crystal & method & remark & Young's modulus [GPa] \\
\hline
glassy 83TiO₂·12.9Ga₂O₃·4.1Ta₂O₅ & ML-r2SCAN+rVV10 & a learned potential made the glass & 118 \\
amorphous B52N21Hf20C7 at 2.742 g/cm³ & ML-r2SCAN+rVV10 & a learned potential made the glass & 339 \\
glassy 44.4Y₂O₃·38.7TiO₂·16.9P₂O₅ & ML-r2SCAN+rVV10 & a learned potential made the glass & 100 \\
amorphous Si72B19Al9 oxynitride with 16% N & ML-r2SCAN+rVV10 & a learned potential made the glass & 79 \\
amorphous W68B27Ta5 & ML-r2SCAN & a learned potential made the glass; the modulus is about 15% above a fully relaxed glass's & 274 \\
amorphous Hf44As14Te42 & ML-r2SCAN+rVV10 & a learned potential made the glass & 51.9 \\
amorphous Si53Ca47 oxynitride with 23% N & ML-r2SCAN+rVV10 & a learned potential made the glass & 91 \\
amorphous Hf59Li28Si13 oxynitride with 16% N & ML-r2SCAN+rVV10 & a learned potential made the glass & 127 \\